Approximate values from a learned model for known or invented materials (not first-principles results):

ML-hybrid DFT (HSE06) gives C on O's site in Li2ScIO6 (R3) (remark: further charges may be stable) a (0/-) acceptor level below the conduction band of 1.12 eV.
ML-r2SCAN with HSE06 band edges gives Zn replacing Al (Zn_Al) in mullite-type Bi2Al4O9 (remark: further charges may be stable) a (0/-) acceptor level below the conduction band of 3.28 eV.